Surrogate-model predictions

ML-estimated DFT-HSE06 predicts that B on Hf's site next to Te on O's site in monoclinic HfO2 in P21/c has an E<sub>bind</sub> for B<sub>Hf</sub><sup>-3</sup> + Te<sub>O</sub><sup>0</sup> -> (B<sub>Hf</sub>–Te<sub>O</sub>)<sup>-3</sup> (positive = bound) of 2.35 eV.

ML-predicted DFT-HSE06 gives Ru on Si's site next to a vacancy of Si in 4H-SiC in P63mc an E<sub>bind</sub> for neutral pair from neutral constituents (positive = bound) of 1.88 eV.